Predictions of a model fitted to DFT for real and hypothetical materials:

With ML-r²SCAN+rVV10, we obtain for CsKAl2Cl8 [P-3] a m<sub>h</sub> of 7.5 m0.

Calculations on In6NpO12 [R-3] with ML-DFT-r2SCAN yield a m<sub>h</sub> of 20.0 m0.

With ML-r²SCAN+rVV10, we obtain for SeSr<sub>4</sub>Te<sub>3</sub> [P2/c] a m<sub>h</sub> of 0.67 m0.

With ML-r²SCAN+U+rVV10, we obtain for Cl<sub>6</sub>Cs<sub>2</sub>MnSr [P-3m1] a m<sub>h</sub> of 6.8 m0.

With ML-DFT-r2SCAN, we obtain for KNa<sub>7</sub>O<sub>8</sub>Si<sub>2</sub> [C2/m] a m<sub>h</sub> of 10.1 m0.

With ML-DFT-r2SCAN, we obtain for Be<sub>3</sub>Li<sub>2</sub>Na<sub>4</sub>O<sub>6</sub> [P2<sub>1</sub>/c] a m<sub>h</sub> of 6.5 m0.

Calculations on BrCl<sub>2</sub>HgTl [Cmcm] with ML-r²SCAN+rVV10 yield a m<sub>h</sub> of 1.42 m0.

Calculations on Ag2ZnCoF6 [P21/c] with ML-r²SCAN+U yield a m<sub>h</sub> of 12.1 m0.

Calculations on PbSm2ZrO7 [Ama2] with ML-DFT-r2SCAN yield a m<sub>h</sub> of 2.32 m0.

Calculations on CuNaO<sub>4</sub>Pu [Imma] with ML-DFT-r2SCAN yield a m<sub>h</sub> of 3.6 m0.

Calculations on Cl<sub>4</sub>CsPdRb [Pmmm] with ML-r²SCAN+rVV10 yield a m<sub>h</sub> of 6.7 m0.

With ML-DFT-r2SCAN, we obtain for K<sub>2</sub>O<sub>7</sub>Pd<sub>2</sub>Sn<sub>2</sub> [P-3m1] a m<sub>h</sub> of 4.7 m0.

Calculations on Ba2 Br1 I1 O1 [No. 23] with ML-r²SCAN+rVV10 yield a m<sub>h</sub> of 4.4 m0.

Calculations on Br<sub>8</sub>CsLaZn<sub>2</sub> [R-3] with ML-r²SCAN+rVV10 yield a m<sub>h</sub> of 5.0 m0.

Calculations on Cs3FeI4F [Cm] with ML-r²SCAN+U yield a m<sub>h</sub> of 10.4 m0.

Calculations on AgAu<sub>5</sub>F<sub>20</sub>Pt<sub>2</sub> [Pmmn] with ML-DFT-r2SCAN yield a m<sub>h</sub> of 6.0 m0.

With ML-r²SCAN+U, we obtain for CoCrCuF<sub>11</sub> [P4<sub>2</sub>mc] a m<sub>h</sub> of 7.7 m0.

Calculations on AlGe2N3 [Cc] with ML-DFT-r2SCAN yield a m<sub>h</sub> of 0.89 m0.

With ML-r²SCAN+rVV10, we obtain for Ag<sub>2</sub>CuO<sub>4</sub>Se [P2<sub>1</sub>/m] a m<sub>h</sub> of 3.03 m0.

With ML-r²SCAN+U, we obtain for Ba<sub>9</sub>O<sub>27</sub>P<sub>2</sub>VZr<sub>6</sub> [P-1] a m<sub>h</sub> of 23.4 m0.

With ML-r²SCAN+U, we obtain for Li4GaNbTe2O12 [P1] a m<sub>h</sub> of 4.0 m0.

Calculations on Ba4Li2Al2Sb2S11 [R-3m] with ML-r²SCAN+rVV10 yield a m<sub>h</sub> of 1.52 m0.

With ML-r²SCAN+rVV10, we obtain for Cl<sub>5</sub>P<sub>8</sub>SbSr<sub>16</sub> [C2] a m<sub>h</sub> of 2.99 m0.

Calculations on Ba<sub>2</sub>CoO<sub>6</sub>Te [C2/m] with ML-r²SCAN+U yield a m<sub>h</sub> of 5.4 m0.

With ML-r²SCAN+rVV10, we obtain for C<sub>22</sub>H<sub>36</sub>Zr<sub>2</sub>O<sub>8</sub>S<sub>2</sub> [P-1] a m<sub>h</sub> of 8.3 m0.

Calculations on O<sub>9</sub>P<sub>2</sub>V<sub>2</sub> [Pbam] with ML-r²SCAN+U yield a m<sub>h</sub> of 15.3 m0.

With an ML model of a calculation of effective masses (r²SCAN on HSE06+D3's structure, without spin-orbit coupling), we obtain for Ga2BaSiS4 [Pmn21] an avg. m<sub>h</sub>* of 0.70 m0.

With ML-r²SCAN+rVV10, we obtain for Na2CuBr4 [P4/mmm] a m<sub>h</sub> of 2.47 m0.

With ML-DFT-r2SCAN, we obtain for Ga<sub>4</sub>MgS<sub>7</sub> [Pmn2<sub>1</sub>] a m<sub>h</sub> of 2.04 m0.

Calculations on Rb2OsBr5F [I4mm] with ML-r²SCAN+rVV10 yield a m<sub>h</sub> of 2.10 m0.

Calculations on Cl<sub>3</sub>H<sub>10</sub>MoO<sub>2</sub>V<sub>5</sub> [P-1] with ML-r²SCAN+rVV10 yield a m<sub>h</sub> of 19.3 m0.

Calculations on C<sub>21</sub>H<sub>14</sub>F<sub>2</sub>O<sub>2</sub> [P-1] with ML-r²SCAN+rVV10 yield a m<sub>h</sub> of 9.5 m0.